Machine-learning estimates, not calculations

{"compound": "monoclinic HfO2", "system": "complex of a vacancy left by a missing Hf atom and an extra O atom between lattice sites at nearest-neighbour separation", "method": "ML-HSE06", "binding energy (positive if they attract) (v_Hf(0) + O_i(0) → v_Hf–O_i(0)) [eV]": 1.94}
{"compound": "rutile GeO2", "system": "complex of a C_O substitution and F replacing an O atom", "method": "estimated HSE06", "stabilization energy of the pair in C_O(+2) + F_O(+1) → C_O–F_O(+3) [eV]": -0.24}